SiO₂/HfO₂ (amorphous, oxide dipole layer with P/Ta = 50/50)
functional: ML-r²SCAN
remark: a learned potential made the glass; this method failed a lab check; the HfO2 is largely crystalline
threshold voltage shift: -0.416 V

SiO₂/HfO₂ (amorphous, oxide dipole layer with Ta/La = 75/25)
functional: ML-r²SCAN
remark: a learned potential made the glass; this method failed a lab check; the HfO2 is largely crystalline
threshold voltage shift: -0.264 V

amorphous SiO2/HfO2 with an oxide layer of 75% Lu and 25% Eu
functional: ML-r²SCAN
remark: a learned potential made the glass; this method failed a lab check; the HfO2 is largely crystalline
threshold voltage shift: -0.302 V

SiO₂/HfO₂ (amorphous, oxide dipole layer with Be/W = 75/25)
functional: ML-r²SCAN
remark: a learned potential made the glass; this method failed a lab check; the HfO2 is largely crystalline
threshold voltage shift: 0.095 V